Machine-learning estimates, not calculations

At the estimated hybrid DFT (HSE06) level, a Ga–H defect pair (Ga<sub>i</sub>–H<sub>i</sub>) in hexagonal GaN shows a binding energy E<sub>b</sub> (positive means attraction) for neutral pair from neutral constituents of 2.5 eV.
According to estimated hybrid DFT (HSE06), an Ag–Si defect pair (Ag<sub>Al</sub>–Si<sub>O</sub>) in corundum (Al<sub>2</sub>O<sub>3</sub>) has a binding energy E<sub>b</sub> (positive means attraction) for Ag<sub>Al</sub>′′ + Si<sub>O</sub><sup>••</sup> → (Ag<sub>Al</sub>–Si<sub>O</sub>)<sup>×</sup> of 3.39 eV.
At the ML-hybrid DFT (HSE06) level, a vacancy of Hf next to a vacancy of Hf in monoclinic HfO2 (space group P21/c) shows a binding energy E<sub>b</sub> (positive means attraction) for Va<sub>Hf</sub>′′ + Va<sub>Hf</sub>′′ → (Va<sub>Hf</sub>–Va<sub>Hf</sub>)′′′′ of 1.39 eV.
At the ML-hybrid DFT (HSE06) level, a vacancy of Si next to interstitial Ni in 4H-SiC (space group P63mc) shows a binding energy E<sub>b</sub> (positive means attraction) for Va<sub>Si</sub>′′′ + Ni<sub>i</sub><sup>×</sup> → (Va<sub>Si</sub>–Ni<sub>i</sub>)′′′ of 2.78 eV.